ML estimates for real and hypothetical materials:

- tetragonal AlBaGe2Mg (space group I-4m2): ML-r²SCAN 33 component of the elastic stiffness tensor in Voigt notation 78 GPa
- orthorhombic C2CoMg6N7 (space group Pnnm): ML-r2SCAN and PBEsol+U 33 component of the elastic stiffness tensor in Voigt notation 230 GPa
- orthorhombic Mn5Ru6Si (space group Immm): ML-r²SCAN 33 component of the elastic stiffness tensor in Voigt notation 364 GPa
- tetragonal Cu2InLa2 (space group P4/mbm): ML-r²SCAN 33 component of the elastic stiffness tensor in Voigt notation 80 GPa
- orthorhombic GaNiRhSe4 (space group Imma): ML-r²SCAN 33 component of the elastic stiffness tensor in Voigt notation 128 GPa
- trigonal AlInO6Te (space group P-31c): ML-r²SCAN 33 component of the elastic stiffness tensor in Voigt notation 243 GPa
- rhombohedral Bi3LaO6 (space group R3m): ML-r²SCAN 33 component of the elastic stiffness tensor in Voigt notation 102 GPa
- FeGd2(TeO3)4 (space group Pna21): ML-r2SCAN+rVV10 33 component of the elastic stiffness tensor in Voigt notation 102 GPa
- triclinic BaCrO8Te2 (space group P-1): ML-r2SCAN+U 33 component of the elastic stiffness tensor in Voigt notation 88 GPa
- tetragonal Co2MgZr3 (space group P4/mmm): ML-r²SCAN 33 component of the elastic stiffness tensor in Voigt notation 137 GPa
- Cd3Te2S (space group Cc): ML-r2SCAN+rVV10 33 component of the elastic stiffness tensor in Voigt notation 71 GPa
- hexagonal Al3RhTi2 (space group P6_3/mmc): ML-r²SCAN 33 component of the elastic stiffness tensor in Voigt notation 280 GPa
- triclinic Ni2RuS4 (space group P-1): ML-r²SCAN 33 component of the elastic stiffness tensor in Voigt notation 214 GPa
- tetragonal CCr3Ga (space group P4/mbm): ML-r²SCAN 33 component of the elastic stiffness tensor in Voigt notation 309 GPa
- Hf3GaC (space group Cmcm): ML-r²SCAN 33 component of the elastic stiffness tensor in Voigt notation 318 GPa
- Hf4V2O13 (space group C2/c): ML-r²SCAN 33 component of the elastic stiffness tensor in Voigt notation 284 GPa